At the ML-r2SCAN with HSE06 band edges level, Ga incorporated on the Ho sublattice (Ga_Ho) in rhombohedral InHo3O6 (R-3, rhombohedral) (remark: further charges may be stable; 4f levels left out) shows an E(0/-1) - E_VBM of 4.74 eV. According to ML-r2SCAN with HSE06 band edges, N incorporated on the O sublattice (N_O) in trigonal BaGeTeO6 (P312, trigonal) (remark: further charges may be stable) has an E(0/-1) - E_VBM of 3.04 eV. According to ML-r2SCAN with HSE06 band edges, a W-on-Hf antisite defect (W_Hf) in cubic hafnium tungstate (HfW2O8) (P213, cubic) (remark: further charges may be stable) has an E(0/-1) - E_VBM of 4.18 eV. According to ML-HSE06, an As self-interstitial (As_i) in tetragonal Al2SbAs (P-4m2, tetragonal) (remark: further charges may be stable) has an E(0/-1) - E_VBM of 0.68 eV. At the ML-r2SCAN+rVV10 with HSE06 band edges level, a S-on-W antisite defect (S_W) in trigonal W2Se3S (P3m1, trigonal) (remark: further charges may be stable) shows an E(0/-1) - E_VBM of 0.88 eV. According to ML-DD-RSH-CAM, a missing Zn atom (v_Zn) in tetragonal ZnHg2MgSe4 (I-4, tetragonal) (remark: further charges may be stable) has an E(0/-1) - E_VBM of 0.87 eV. At the ML-HSE06 level, Cu vacancy in La3Ga2FeCu6O12 (P-1) (remark: further charges may be stable) shows an E(0/-1) - E_VBM of 0.38 eV. According to ML-r2SCAN with HSE06 band edges, a N self-interstitial (N_i) in cubic GaSc3N4 (P-43m, cubic) (remark: further charges may be stable) has an E(0/-1) - E_VBM of 1.96 eV. At the ML-HSE06 level, H at an interstitial site (H_i) in hexagonal yttrium fluoride (YF3) (P63/m, hexagonal) (remark: further charges may be stable) shows an E(0/-1) - E_VBM of 7.22 eV. At the ML-r2SCAN+rVV10 with HSE06 band edges level, a Se-on-In antisite defect (Se_In) in hexagonal InScSe2 (P63/mmc, hexagonal) (remark: further charges may be stable) shows an E(0/-1) - E_VBM of 0.00 eV. According to ML-r2SCAN with HSE06 band edges, Al incorporated on the Ge sublattice (Al_Ge) in rhombohedral CuGeAsS (R3m, rhombohedral) (remark: further charges may be stable) has an E(0/-1) - E_VBM of 0.04 eV. At the ML-DD-RSH-CAM level, Se incorporated on the As sublattice (Se_As) in triclinic As3Si13 (P1, triclinic) (remark: further charges may be stable) shows an E(0/-1) - E_VBM of 1.32 eV. According to ML-r2SCAN with HSE06 band edges, a missing Te atom (v_Te) in tetragonal tellurium dioxide (TeO2) (I41/a, tetragonal) (remark: further charges may be stable) has an E(0/-1) - E_VBM of 1.24 eV. At the ML-r2SCAN+rVV10 with HSE06 band edges level, Si incorporated on the P sublattice (Si_P) in monoclinic Ag2Zn5Tl5Li3Ge5P20 (P21/c, monoclinic) (remark: further charges may be stable) shows an E(0/-1) - E_VBM of 0.02 eV. According to ML-HSE06, a missing P atom (v_P) in trigonal Sn2P2S5 (P-3m1, trigonal) (remark: further charges may be stable) has an E(0/-1) - E_VBM of 0.14 eV. At the ML-HSE06 level, Ta vacancy in Ta2NbAg9Te8Se4 (P2) (remark: further charges may be stable) shows an E(0/-1) - E_VBM of 0.63 eV. According to ML-DD-RSH-CAM, Al on S's site in Li3Zn4NbS8 (P-4) (remark: further charges may be stable) has an E(0/-1) - E_VBM of 2.71 eV. According to ML-HSE06, B incorporated on the C sublattice (B_C) in monoclinic C14H18MgO (C2/c, monoclinic) (remark: further charges may be stable) has an E(0/-1) - E_VBM of 2.43 eV. At the ML-DD-RSH-CAM level, a missing P atom (v_P) in tetragonal Sn2CdMgP4 (I-4, tetragonal) (remark: further charges may be stable) shows an E(0/-1) - E_VBM of 1.04 eV. At the ML-HSE06 level, Sr incorporated on the Cs sublattice (Sr_Cs) in orthorhombic GaCsSb4 (Pnma, orthorhombic) (remark: further charges may be stable) shows an E(0/-1) - E_VBM of 0.81 eV. According to ML-DD-RSH-CAM, Sn incorporated on the B sublattice (Sn_B) in hexagonal Zn3BN3 (P63/mmc, hexagonal) (remark: further charges may be stable) has an E(0/-1) - E_VBM of 1.67 eV. At the ML-HSE06 level, Mg incorporated on the Zn sublattice (Mg_Zn) in monoclinic ZnCaSi2O6 (C2/c, monoclinic) (remark: further charges may be stable) shows an E(0/-1) - E_VBM of 5.87 eV. At the ML-r2SCAN with HSE06 band edges level, Li incorporated on the Sr sublattice (Li_Sr) in trigonal Ca2SrN2 (P-3m1, trigonal) (remark: further charges may be stable) shows an E(0/-1) - E_VBM of 0.39 eV. At the ML-r2SCAN with HSE06 band edges level, a U-on-Sr antisite defect (U_Sr) in monoclinic UAg3Sr2S6 (C2/m, monoclinic) (remark: further charges may be stable) shows an E(0/-1) - E_VBM of 1.73 eV.